Surrogate-model predictions for possibly hypothetical materials (not calculations)

formula; functional; n-type Schottky barrier height [eV]
CuAu(101) on GeO2(100) (rutile structure); ML-r²SCAN+rVV10 with HSE06 band edges; -0.2
titanium nitride (001)/ilmenite-type magnesium titanate (0001) stack; ML-r²SCAN+rVV10 with HSE06 band edges; 0.7
strontium(111)/orthorhombic perovskite-type strontium hafnate (001) stack; ML-r²SCAN+rVV10 with HSE06 band edges; 0.9
nickel(111)/zircon-type scandium phosphate (100) stack; ML-r²SCAN+rVV10 with HSE06 band edges; 2.2
Ti(0001) on Ta2O5(111) (B-type pentoxide structure); ML-r²SCAN+rVV10 with HSE06 band edges; 0.6
rhenium(0001)/rock salt-type strontium oxide (001) stack; ML-r²SCAN+rVV10 with HSE06 band edges; 2.0
Na(110) on LiGaO2(100) (β-NaFeO2 structure); ML-r²SCAN+rVV10 with HSE06 band edges; 0.9
Cr(110) on BeO(10−10) (wurtzite structure); ML-r²SCAN+rVV10 with HSE06 band edges; 5.0
ruthenium aluminide (110)/wurtzite-type aluminum nitride (101̄0) stack; ML-r²SCAN+rVV10 with HSE06 band edges; 3.1
V(110) on Zr-ended SrZrO3(101) (orthorhombic perovskite structure); ML-r²SCAN+rVV10 with HSE06 band edges; 1.3
aluminum(111)/lithium niobate-type lithium tantalate (101̄0) stack; ML-r²SCAN+rVV10 with HSE06 band edges; 0.7
tin(100)/BaO-terminated cubic perovskite-type barium zirconate (001) stack; ML-r²SCAN+rVV10 with HSE06 band edges; 1.3
titanium aluminide (101)/orthorhombic perovskite-type sodium tantalate (001) stack; ML-r²SCAN+rVV10 with HSE06 band edges; 0.0
copper(111)/β-YF3-type yttrium fluoride (111) stack; ML-r²SCAN+rVV10 with HSE06 band edges; 4.3
Sc(0001) on LaInO3(010) (orthorhombic perovskite structure); ML-r²SCAN+rVV10 with HSE06 band edges; 0.8
Ag(001) on LiTaO3(11−20) (lithium niobate structure); ML-r²SCAN+rVV10 with HSE06 band edges; 1.1